Crystal, Space group, Case, Method, Remark, Result
La2O3, "P-3m1, #164", Zr(La), ML-r²SCAN, further charges may be stable, transition level above valence band (+1/0) 4.63 eV
LuMoO4Cl, "P-1, #2", -, ML-r²SCAN, -, electronic permittivity 3.55
Sn9Cr6OSe2, Cm, -, ML-r²SCAN, -, estimated band gap 0.00 eV
Pd2Ga on top of GaP (110), -, -, ML-r²SCAN, -, interface energy 0.97 J/m²